Crystal & Symmetry & Method & Result \\
\hline
Hf2ZrAl4Ge3As2 & C2 & ML-DFT-r2SCAN & shear modulus 76 GPa \\
MnGa$_{35}$N$_{36}$ & Cm & ML-DFT-r2SCAN & formation energy -0.61 eV/atom \\